Estimated by a model fitted to DFT

TiGa3(101) (I4/mmm) deposited on Bi(01-12) (R-3m)
functional: ML-predicted r²SCAN+rVV10
work of separation: 1.5 J/m²

Ti2C(100) (Fd-3m) deposited on RbCaF3(100) (Pm-3m)
functional: ML-predicted r²SCAN+rVV10
remark: this method failed a lab check: work of separation
work of separation: 1.4 J/m²